These calculated values have been blurred a little, so none is exact.

The segregation energy (from the interior of GaN) for the AlN/GaN(0001) heterostructure with an interfacial N atom replaced by Bi (2.85×10¹⁴ per cm²), according to approximate HSE06, is 0.03 eV.
With the approximate r2SCAN+rVV10 with HSE06 band edges functional, the conduction offset (film less substrate) for the ZnSe(110) (F-43m)/AlAs(110) (F-43m) interface works out to -0.4 eV.
When C on O's site next to interstitial H in bixbyite In2O3 (Ia-3) (remark: C_O–H_i(+7) may not be converged; the host may rearrange around C_O–H_i(+5); C_O–H_i(+5) may not be converged) is treated with approximate HSE06, the transition level above valence band (+7/+5) is 1.2 eV.
Based on approximate r²SCAN, the migration barrier (along [0 1 0]) for W_i migration in θ-aluminium oxide (2+ charge state, unpaired electrons: 2) is estimated at 1.03 eV.
For a vertical phosphorene/GaSe heterostructure of monolayers, we find the approximate r2SCAN+rVV10 with HSE06 band edges electron barrier from the lower sheet into the upper to be -0.6 eV.
The binding energy (positive if they attract) (between neutral defects) for Si on Al's site next to Zr on Al's site in α-Al2O3 (R-3c), according to approximate HSE06, is about 2.35 eV.
The approximate HSE06 data give the metastable transition level below conduction band (-6/-7) for a W substitutional on Hf adjacent to an Y substitutional on Zr in HZO (Pc, an ordered alloy) (remark: some electrons of W_Hf–Y_Zr(-7) may be the host's own; W_Hf–Y_Zr(-7) may not be converged) as about -0.23 eV.
Note that the approximate HSE06 with spin–orbit coupling hole barrier from the first layer into the second for Si0.21875Ge0.78125/Si on Si0.75Ge0.25(110) is about 0.91 eV.
According to approximate HSE06 with spin–orbit coupling, the hole barrier from the first layer into the second for Hg0.3125Mg0.6875Te/InSb on InSb(110) equals about -1.1 eV.
